{"compound": "ordered CaMgGe₀.₅Si₀.₅", "space_group": "P4mm, no. 99", "system": "point defect Ni_Ca, Δμ at the growth limit of lowest defect ΔHf", "method": "ML-r2SCAN with HSE06 band edges", "remark": "further charges may be stable", "formation energy with Fermi level in mid gap [eV]": 2.04}
{"compound": "Bi2Al4O9", "space_group": "Pbam", "system": "F on O's site, in the growth that favours it most", "method": "ML-r2SCAN with HSE06 band edges", "remark": "further charges may be stable", "formation energy with Fermi level in mid gap [eV]": 0.15}
{"compound": "CaSrP₂O₇", "space_group": "P1̄, no. 2", "system": "point defect Oᵢ, Δμ at the growth limit of lowest defect ΔHf", "method": "ML-r2SCAN with HSE06 band edges", "remark": "further charges may be stable", "formation energy with Fermi level in mid gap [eV]": 1.64}
{"compound": "Zn₂SiO₄", "space_group": "Pbca, no. 61", "system": "point defect Hᵢ", "method": "an ML model of the study of a defect (r2SCAN, against HSE06's band edges)", "remark": "further charges may be stable", "defect's formation energy in mid-gap, under the growth that favours it [eV]": 0.34}